Estimates for ideal, clean interfaces

Compound; Method; Remark; Work of separation [J/m²]
Ti3O (0001) covered by TmAu (110); ML-estimated r2SCAN+rVV10; -; 3.2
LuTaO4 (010) covered by Ba3SnO (111); ML-estimated r2SCAN+rVV10; this method failed a lab check: work of separation; 1.1